Estimates only: a machine-learned model predicted what each named method would give, and no value below is a calculation or measurement. Some random noise has been added.

The ML-predicted HSE06 data give the neutral-state binding energy for a pair of adjacent defects in In0.5Ga0.5As, with In and Ga in alternate (001) planes (the real alloy is mostly random) comprising the vanadium-on-In substitution and the Mo interstitial as about 1.8 eV.
Within ML-predicted HSE06, the binding energy (separated minus paired, all defects neutral) for orthorhombic Si2N2O with one Sr atom in place of a host N atom sitting right next to Mg occupying one Si site comes to 4.58 eV.
For the pairwise binding energy for the nearest-neighbour pair of the Hf_i defect and the Zr_i defect in Si3N4 (remark: all defects neutral), the ML-predicted HSE06 value is 1.3 eV.
Result for an added O atom on top of the layer and the Te_Se substitutional defect side by side in monolayer WSe2 (remark: all defects neutral), ML-predicted HSE06 level, defect-defect binding energy: about 0.44 eV.
Property: complex binding energy (sum of the two neutral formation energies minus that of the neutral pair); system: an extra Zn atom between lattice sites next to a single H atom replacing Se in bulk 2H-WSe2; ML-predicted HSE06 value: about 2.1 eV.
The ML-predicted HSE06 functional places the complex binding energy (sum of the two neutral formation energies minus that of the neutral pair) for a single Mn atom replacing Ga and one Ni atom in place of a host Ga atom on neighbouring sites in zinc-blende GaP at about 0.6 eV.
Here the neutral-pair binding energy for the Fe_i defect directly beside the Fe-on-Si substitution in 4H-SiC is given by ML-predicted HSE06 as about 3.2 eV.
Within the ML-predicted HSE06 approximation, the complex binding energy (sum of the two neutral formation energies minus that of the neutral pair) for rhombohedral LaAlO3 with interstitial Mo sitting right next to Na occupying one Al site takes the value 5.1 eV.
Within ML-predicted HSE06, the defect-pair binding energy for Cr at a site normally held by Ti and Se at a site normally held by O on neighbouring sites in TiO2 (I41/amd) (remark: all defects neutral) comes to about 1.05 eV.
Applied to Y on the W sublattice directly beside one As atom in place of a host W atom in WS2 (P63/mmc), ML-predicted HSE06 gives the association energy (energy released on pairing, with all species neutral) as 0.66 eV.
In ML-predicted HSE06, the defect-defect binding energy associated with one Mn atom in an interstitial position trapped at a single Ca vacancy in fluorite CaF2 (remark: all defects neutral) is 10.1 eV.
The ML-predicted HSE06 binding energy (energy released when two neutral defects form a neutral pair) for Na at an interstitial site and Cl on the O sublattice on neighbouring sites in GeO2 (P42/mnm) is 0.0 eV.
The short answer is that the ML-predicted HSE06 defect-pair binding energy for one Sc atom in an interstitial position immediately neighbouring Ga on the W sublattice in bulk 2H-WS2 (remark: all defects neutral) is 1.8 eV.
